Estimates, from a fitted model

The accepted ML-estimated Poisson's ratio of BaMg₃GeN₄ [I4₁/a, No. 88] is 0.26.